Machine-learning estimates, not calculations

monoclinic HfO2, complex of Al replacing Hf and Lu replacing Hf (Al_Hf–Lu_Hf) / ML-HSE06 (remark: shallow levels aren't counted) / (0/2-) CTL above the VBM: 1.43 eV
β-N4Si3, complex of Ti replacing Si and Be in an interstitial position (Ti_Si–Be_i) / ML-estimated HSE06 / binding energy of the complex for Ti_Si^- + Be_i^0 -> (Ti_Si-Be_i)^- (positive means attraction): 0.82 eV